Task: estimate the ML-r2SCAN result for Bi dissolved in Ru at 450 K.
Answer: free energy of segregation to grain boundaries -1.07 eV

Q: What does ML-r2SCAN give for La in Ru at 750 K?
A: The free energy of segregation to grain boundaries is -1.59 eV.

Task: estimate the ML-r2SCAN result for Au dissolved in Cu at 550 K.
Answer: free energy of segregation to grain boundaries -0.33 eV

Q: What does ML-r2SCAN give for In dissolved in Al at 800 K?
A: The free energy of segregation to grain boundaries is -0.50 eV.

Q: What does ML-r2SCAN give for Mg dissolved in Pt at 750 K?
A: The free energy of segregation to grain boundaries is 0.05 eV.

Q: What does ML-r2SCAN give for Sr dissolved in Ni at 750 K?
A: The free energy of segregation to grain boundaries is -2.17 eV.

Q: What does ML-r2SCAN give for Mg dissolved in Ag at 500 K?
A: The free energy of segregation to grain boundaries is -0.14 eV.

Task: estimate the ML-r2SCAN result for Tl in hcp Co at 850 K.
Answer: free energy of segregation to grain boundaries -0.81 eV

Task: estimate the ML-r2SCAN result for Te dissolved in Al at 550 K.
Answer: free energy of segregation to grain boundaries -1.09 eV

Task: estimate the ML-r2SCAN result for Os dissolved in Pt at 550 K.
Answer: free energy of segregation to grain boundaries 0.01 eV

Q: What does ML-r2SCAN give for Sc dissolved in Cu at 750 K?
A: The free energy of segregation to grain boundaries is -0.79 eV.

Task: estimate the ML-r2SCAN result for Se dissolved in Ta at 650 K.
Answer: free energy of segregation to grain boundaries -1.68 eV

Q: What does ML-r2SCAN give for Nb in Ni at 450 K?
A: The free energy of segregation to grain boundaries is -0.62 eV.

Q: What does ML-r2SCAN give for La dissolved in Ir at 900 K?
A: The free energy of segregation to grain boundaries is -2.18 eV.

Q: What does ML-r2SCAN give for Se in Al at 650 K?
A: The free energy of segregation to grain boundaries is -0.89 eV.

Q: What does ML-r2SCAN give for Se dissolved in Cu at 400 K?
A: The free energy of segregation to grain boundaries is -0.86 eV.

Task: estimate the ML-r2SCAN result for N in Ta at 400 K.
Answer: free energy of segregation to grain boundaries -1.34 eV

Task: estimate the ML-r2SCAN result for Sr dissolved in Mo at 900 K.
Answer: free energy of segregation to grain boundaries -2.20 eV

Task: estimate the ML-r2SCAN result for Cd in Ni at 750 K.
Answer: free energy of segregation to grain boundaries -0.72 eV

Q: What does ML-r2SCAN give for Pt in Al at 800 K?
A: The free energy of segregation to grain boundaries is -0.56 eV.

Q: What does ML-r2SCAN give for Se dissolved in Co at 600 K?
A: The free energy of segregation to grain boundaries is -0.79 eV.

Task: estimate the ML-r2SCAN result for N dissolved in Al at 500 K.
Answer: free energy of segregation to grain boundaries -0.37 eV

Q: What does ML-r2SCAN give for Ru dissolved in Ni at 550 K?
A: The free energy of segregation to grain boundaries is -0.23 eV.

Q: What does ML-r2SCAN give for K in Ru at 500 K?
A: The free energy of segregation to grain boundaries is -1.75 eV.

Q: What does ML-r2SCAN give for C dissolved in Ir at 850 K?
A: The free energy of segregation to grain boundaries is -1.16 eV.

Task: estimate the ML-r2SCAN result for O dissolved in Au at 750 K.
Answer: free energy of segregation to grain boundaries -0.35 eV

Q: What does ML-r2SCAN give for technetium in hexagonal close-packed cobalt at 850 K?
A: The free energy of segregation to grain boundaries is -0.22 eV.

Task: estimate the ML-r2SCAN result for Pd dissolved in Co at 650 K.
Answer: free energy of segregation to grain boundaries -0.31 eV

Q: What does ML-r2SCAN give for Br dissolved in Ta at 600 K?
A: The free energy of segregation to grain boundaries is -1.57 eV.

Task: estimate the ML-r2SCAN result for Sn in Al at 850 K.
Answer: free energy of segregation to grain boundaries -0.65 eV

Task: estimate the ML-r2SCAN result for O dissolved in Au at 700 K.
Answer: free energy of segregation to grain boundaries -0.36 eV

Q: What does ML-r2SCAN give for Bi dissolved in Ni at 500 K?
A: The free energy of segregation to grain boundaries is -1.16 eV.